Approximate values from a learned model for possibly hypothetical materials (not calculations)

According to ML-GGA-PBEsol, the (001) surface of V2Zn5Ge5 (space group Cmcm) has a surface formation energy of 0.93 J/m2.
According to ML-r²SCAN, a Sr$_8$Ga$_{23}$NbO$_{32}$(100) slab (space group Imm2, No. 44) has a surface formation energy of 0.93 J/m2.
At the ML-r2SCAN+rVV10 level, a Cs$_2$BeI$_4$(001) slab (space group Pnma, No. 62) shows a surface formation energy of 0.17 J/m2.
At the ML-r²SCAN level, a La$_4$O$_4$SeS$_2$(106) slab (space group Amm2, No. 38) shows a surface formation energy of 0.77 J/m2.
At the ML-r2SCAN+rVV10 level, a Th$_4$RhTa$_2$As(112) slab (space group P4/mmm, No. 123) shows a surface formation energy of 1.48 J/m2.
According to ML-r²SCAN, a NpMg$_3$(211) slab (space group Pm$\bar{3}$m, No. 221) has a surface formation energy of 1.05 J/m2.
According to ML-r²SCAN, a Na$_4$SnO$_3$(010) slab (space group Cc, No. 9) has a surface formation energy of 0.53 J/m2.
According to ML-r²SCAN, a LaIn$_2$W$_2$N$_7$(010) slab (space group Cmc2$_1$, No. 36) has a surface formation energy of 0.98 J/m2.
At the ML-r²SCAN level, an Y$_9$Mg$_5$Ni$_4$(101) slab (space group P4/mmm, No. 123) shows a surface formation energy of 1.11 J/m2.
According to ML-r2SCAN+rVV10, a LaPd$_4$Bi$_4$(310) slab (space group I4/m, No. 87) has a surface formation energy of 0.78 J/m2.
At the ML-r2SCAN+rVV10 level, an In$_2$SiTe(100) slab (space group I$\bar{4}$2d, No. 122) shows a surface formation energy of 0.70 J/m2.
According to ML-r²SCAN, a Ba$_4$PdSi$_3$(112) slab (space group Pmm2, No. 25) has a surface formation energy of 0.52 J/m2.
At the ML-r²SCAN level, the (001) surface of Zr3Pt (space group P4/mmm) shows a surface formation energy of 1.63 J/m2.
According to ML-r²SCAN, the (11-21) surface of Er3Co2Sr4 (space group P-6) has a surface formation energy of 0.55 J/m2.
At the ML-r²SCAN level, a Mn$_3$Fe$_9$Zn(210) slab (space group P1, No. 1) shows a surface formation energy of 2.20 J/m2.
At the ML-r²SCAN level, a Ga$_7$Ge$_2$(100) slab (space group C2/m, No. 12) shows a surface formation energy of 0.47 J/m2.
At the ML-r2SCAN+rVV10 level, the (310) surface of Rb2HgZn2Se4 (space group C2/m) shows a surface formation energy of 0.38 J/m2.
According to ML-r²SCAN, a ZnGaSc$_2$SiN$_5$(100) slab (space group P2$_1$, No. 4) has a surface formation energy of 1.55 J/m2.
According to ML-r²SCAN, a Zr$_3$Al$_3$As(100) slab (space group Fd$\bar{3}$m, No. 227) has a surface formation energy of 1.64 J/m2.
At the ML-r²SCAN level, a ScTa$_2$S$_4$(010) slab (space group P2$_1$/m, No. 11) shows a surface formation energy of 0.79 J/m2.
According to ML-r²SCAN, a Ti$_2$Ru$_3$Zn(20$\bar{2}$1) slab (space group P6$_3$/mmc, No. 194) has a surface formation energy of 2.19 J/m2.
According to ML-r²SCAN, an YAsS$_3$(013) slab (space group Pnma, No. 62) has a surface formation energy of 0.30 J/m2.
At the ML-r²SCAN level, the (210) surface of Ti3Co2Si8O6 (space group P4/mbm) shows a surface formation energy of 1.19 J/m2.
At the ML-r²SCAN level, the (11-23) surface of NiAg2IrW2 (space group R3m) shows a surface formation energy of 1.91 J/m2.